According to ML-r2SCAN, Pt3PbP (space group P4/nmm) has a plasma frequency along the direction where it is lowest of 3.55 eV.
At the ML-r2SCAN level, ScRu2Ni (space group P1) shows a plasma frequency along the direction where it is lowest of 2.08 eV.